Calculated results with some random noise added

approximate HSE06 gives Sc substituting for Hf adjacent to an empty O lattice site in HfO2 (Pca21) a ε(+2/+1) above the valence band maximum of 0.13 eV.
approximate HSE06 predicts that In on Si's site next to interstitial H in silicon has a E_B (neutral) of 1.89 eV.
approximate HSE06 predicts that the Ca-on-Ga substitution with the Mg-on-Ga substitution as its nearest neighbour in β-Ga2O3 has an energy of the -1/-2 transition above the valence band top of 1.52 eV.